{"formula": "CsRbInH5", "sg": "Fm-3m", "xc": "ML-r2SCAN+SOC", "conduction-band spin-splitting coefficient α [eV Å]": 0.0000}
{"formula": "BeF6KY", "sg": "P21/m", "xc": "ML-r2SCAN+SOC", "conduction-band spin-splitting coefficient α [eV Å]": 0.0000}
{"formula": "Ba3CaPo3Te", "sg": "P-1", "xc": "ML-r2SCAN+SOC", "conduction-band spin-splitting coefficient α [eV Å]": 0.0000}
{"formula": "Ba2Hf3InK2Se12Tl", "sg": "P-1", "xc": "ML-r2SCAN+SOC", "conduction-band spin-splitting coefficient α [eV Å]": 0.0000}
{"formula": "C13H8F2O4Te", "sg": "C2/c", "xc": "ML-r2SCAN+SOC", "conduction-band spin-splitting coefficient α [eV Å]": 0.0000}
{"formula": "Cs2SrCd2O4", "sg": "C2/m", "xc": "ML-r2SCAN+SOC", "conduction-band spin-splitting coefficient α [eV Å]": 0.0000}
{"formula": "MgO10P2Sn2", "sg": "P4mm", "xc": "ML-r2SCAN+SOC", "conduction-band spin-splitting coefficient α [eV Å]": 0.0471}
{"formula": "HNa3Te", "sg": "Pm-3m", "xc": "ML-r2SCAN+SOC", "conduction-band spin-splitting coefficient α [eV Å]": 0.0000}
{"formula": "BaOSSn", "sg": "Pbcm", "xc": "ML-r2SCAN+SOC", "conduction-band spin-splitting coefficient α [eV Å]": 0.0000}
{"formula": "Ba2CuAs", "sg": "Fm-3m", "xc": "ML-r2SCAN+SOC", "conduction-band spin-splitting coefficient α [eV Å]": 0.0000}
{"formula": "C12H9N3O2S", "sg": "P-1", "xc": "ML-r2SCAN+SOC", "conduction-band spin-splitting coefficient α [eV Å]": 0.0000}
{"formula": "C6H8Cl2Bi2Pt", "sg": "P2/c", "xc": "ML-r2SCAN+SOC", "conduction-band spin-splitting coefficient α [eV Å]": 0.0000}
{"formula": "Bi4Cs3K3S12Tl2", "sg": "C2/m", "xc": "ML-r2SCAN+SOC", "conduction-band spin-splitting coefficient α [eV Å]": 0.0000}
{"formula": "K2LiCd2F7", "sg": "I4/mmm", "xc": "ML-r2SCAN+SOC", "conduction-band spin-splitting coefficient α [eV Å]": 0.0000}
{"formula": "Ag3O8PtSc3", "sg": "C2/m", "xc": "ML-r2SCAN+SOC", "conduction-band spin-splitting coefficient α [eV Å]": 0.0000}
{"formula": "Rb2Se3Tl2", "sg": "C2/m", "xc": "ML-r2SCAN+SOC", "conduction-band spin-splitting coefficient α [eV Å]": 0.0000}